ML estimates for known or invented materials.

Calculations on AgNa<sub>2</sub>Sb(001) [Cmcm] with ML-r2SCAN+rVV10 yield a surface energy of 0.52 J/m². With ML-DFT (r2SCAN), we obtain for WO<sub>5</sub>Se(010) [P2<sub>1</sub>/c] a surface energy of 0.33 J/m². Calculations on Al<sub>3</sub>VSc<sub>2</sub>(01-12) [R-3m] with ML-DFT (r2SCAN) yield a surface energy of 1.65 J/m². Calculations on the (110) surface of C12As4N12IF31 [P1] with ML-r2SCAN+rVV10 yield a surface energy of 0.12 J/m². Calculations on ScLaSr<sub>2</sub>O<sub>5</sub>(110) [P-42<sub>1</sub>m] with ML-DFT (r2SCAN) yield a surface energy of 0.99 J/m². Calculations on GdKH<sub>2</sub>O(101) [Pnma] with ML-DFT (r2SCAN) yield a surface energy of 0.47 J/m². Calculations on Rb<sub>7</sub>Hg(111) [Fm-3m] with ML-DFT (r2SCAN) yield a surface energy of 0.09 J/m². With ML-DFT (r2SCAN), we obtain for the (001) surface of La5Rh4 [Pnma] a surface energy of 0.89 J/m². With ML-DFT (r2SCAN), we obtain for the (10-10) surface of BaPt3Fe2 [P6/mmm] a surface energy of 1.26 J/m². Calculations on the (110) surface of Sr15Y8In2O30 [C2/m] with ML-DFT (r2SCAN) yield a surface energy of 0.91 J/m². With ML-DFT (r2SCAN), we obtain for Al<sub>5</sub>Y<sub>5</sub>Ca<sub>5</sub>Si<sub>2</sub>Ge<sub>3</sub>O<sub>30</sub>(100) [C2/c] a surface energy of 1.39 J/m². Calculations on BAl<sub>7</sub>O<sub>12</sub>(2-1-13) [R3] with ML-DFT (r2SCAN) yield a surface energy of 1.91 J/m². Calculations on Pd<sub>24</sub>PtZr<sub>6</sub>Li<sub>5</sub>(1110) [P-4m2] with ML-DFT (PBEsol) yield a surface energy of 1.79 J/m². With ML-r2SCAN+rVV10, we obtain for the (132) surface of Y2Zn5Sn [Cmcm] a surface energy of 1.41 J/m². With ML-DFT (PBEsol), we obtain for GaMg<sub>2</sub>Ge(131) [P2<sub>1</sub>/m] a surface energy of 0.70 J/m². Calculations on Al<sub>7</sub>Mn<sub>5</sub>Zr(22-1) [Cm] with ML-DFT (r2SCAN) yield a surface energy of 1.69 J/m². Calculations on GaZnBa(010) [Imm2] with ML-r2SCAN+rVV10 yield a surface energy of 0.57 J/m². Calculations on Sc<sub>2</sub>SiTe(101) [I4<sub>1</sub>/amd] with ML-DFT (r2SCAN) yield a surface energy of 0.72 J/m². Calculations on Cd<sub>2</sub>ZnMgS<sub>4</sub>(102) [I-42m] with ML-DFT (r2SCAN) yield a surface energy of 0.54 J/m². Calculations on Be<sub>2</sub>Ge<sub>2</sub>As<sub>3</sub>P(110) [C2] with ML-DFT (r2SCAN) yield a surface energy of 1.04 J/m². Calculations on ordered Sn<sub>0.7</sub>Ge<sub>0.3</sub>(2-10) [P1] with ML-r2SCAN+D4 yield a surface energy of 0.81 J/m². With ML-r2SCAN+rVV10, we obtain for Ag<sub>4</sub>Li<sub>5</sub>Te<sub>5</sub>As<sub>2</sub>(101) [C2/c] a surface energy of 0.42 J/m². With ML-DFT (r2SCAN), we obtain for the (100) surface of RuTeS [P213] a surface energy of 0.99 J/m². Calculations on the (001) surface of Tl11Sn3Ir4Sb2Te10 [I-4m2] with ML-DFT (PBEsol) yield a surface energy of 0.29 J/m².